Estimated by a model fitted to DFT

Task: estimate the ML-HSE06 result for interstitial oxygen paired with interstitial oxygen in silicon.
Answer: binding energy (positive if they attract) (O_i(0) + O_i(0) → O_i–O_i(0)) 0.64 eV

Task: estimate the estimated HSE06 result for an extra O atom between lattice sites adjacent to a single Li atom replacing Zr in HfZrO4 (Pc) (an ordered alloy) (remark: shallow levels aren't counted).
Answer: E(+1/0) − E_VBM 1.18 eV

Q: What does estimated HSE06 give for the 1NN complex of the O-on-Ge substitution with the K_i defect in Ge-I?
A: The binding energy of the complex formed via O_Ge(0) + K_i(+1) → O_Ge–K_i(+1) is 0.98 eV.

Task: estimate the ML-predicted HSE06 result for the first-neighbour pair formed by W occupying one Zr site and substitutional In on the Zr site in baddeleyite (ZrO2) (remark: shallow levels aren't counted).
Answer: transition level for +2/+1 relative to the VBM 0.25 eV